Surrogate-model predictions for known or invented materials (not first-principles results):

Crystal  Space group  Method  Bulk modulus B [GPa]
Y₆MnZn₈Sn₄Ru  I4̄m2  ML-r2SCAN  79